Properties predicted by machine learning (not first-principles results).

We ran ML-r2SCAN on TlIn5Zr2(BO3)8 (R-3) and found that its enthalpy of formation is -2.48 eV/atom. When Cmcm CsCuO(100) on I-4 Cu2ZnSnS4(100) is calculated with ML-r²SCAN+rVV10 with HSE06 band edges, the hole barrier from CsCuO into Cu2ZnSnS4 is 0.39 eV. We ran ML-r2SCAN on LiSiO2 (C2/m) and found that its average electron effective mass is 1.14 mₑ. We ran ML-r2SCAN on the (02-21) surface of Mg3NbO5 (P321) and found that its surface energy is 1.32 J/m^2. When the point defect H_i in Ra2SiSb4 (I-42d) (under the most favorable growth conditions for the defect) is calculated with ML-r²SCAN with HSE06 band edges (remark: further charges may be stable), the formation energy ΔEf with the Fermi level at the center of the bandgap is 1.19 eV. When ZrGeTe (P4/nmm) is calculated with ML-PBEsol with spin–orbit coupling, the electrical resistivity at 300 K is 20.8 micro-ohm cm. We ran ML-r2SCAN on Mg5Ag4W4 (I4/m) and found that its enthalpy of formation is 0.08 eV/atom. When Zr3Pd3In2 (P63/mcm) is calculated with ML-r2SCAN, the enthalpy of formation is -0.63 eV/atom. When the Hg impurity in Ag at T = 750 K is calculated with ML-r2SCAN, the grain-boundary segregation free energy ΔG_seg is -0.13 eV. When ZnO(0001) with a Ru2P overlayer is calculated with ML-r2SCAN, the interface energy E_int is 1.45 J/m^2. We ran an ML model of a dielectric-dependent hybrid with spin–orbit coupling on SrZrO3/SrSnO3 on Ba0.5Pb0.5TiO3(001) (remark: this method failed a lab check) and found that its hole barrier from SrZrO3 into SrSnO3 is 0.24 eV. When a single zirconium impurity atom in gamma-nickel is calculated with ML-r2SCAN, the heat of solution ΔH_sol from the pure element is -0.62 eV. We ran ML-HSE06 on GaSiS3 (C2/m) and found that its predicted band gap Eg is 2.61 eV. When the (10-10) surface of Sc3V2Ge3 (P63/mcm) is calculated with ML-RPBE, the hydrogen adsorption energy calculated with the RPBE functional is -1.03 eV. We ran ML-r²SCANh on Gd4LuSc3O12 (P-1) and found that its static dielectric constant ε0 is 25.3. We ran ML-r²SCAN+rVV10 on Li2HgSnTe4 (P312) (calculated at 300 K) and found that its κ_lat without phonon-isotope scattering is 0.93 W m⁻¹ K⁻¹. When a-La0.9Be0.1O1.45/Si is calculated with ML-r²SCAN with hybrid band edges (remark: a learned potential made the glass; this method failed a lab check), the electron injection barrier is 1.89 eV. We ran ML-r2SCAN on Cu3TeBr2 (Imm2) and found that its predicted band gap Eg is 0.00 eV. We ran ML-r2SCAN on a dilute In solute in V (P63/mmc) and found that its heat of solution ΔH_sol from the pure element is 0.18 eV. When an Al3Sr/a-ZrO2 gate stack, with 2 interfacial O atoms per nm² is calculated with ML-r2SCAN (remark: a learned potential made the glass), the work of separation with slabs frozen at the interface geometry is 2.49 J/m^2. We ran ML-r2SCAN on Cs2UO2(As2O7) (Pmmn) and found that its enthalpy of formation is -2.23 eV/atom. We ran ML-r²SCAN+rVV10 with HSE06 band edges on GaSb(110) (F-43m) on top of Lu2WO6(101) (P2/c), coincidence cell 2 and found that its hole barrier from GaSb into Lu2WO6 is 3.96 eV. When the (001) surface of BiPaS4 (C2) is calculated with ML-r²SCAN+rVV10, the surface energy is 0.27 J/m^2. We ran ML-r2SCAN on Na3CeZr2S6 (C2/m) and found that its predicted band gap Eg is 0.00 eV.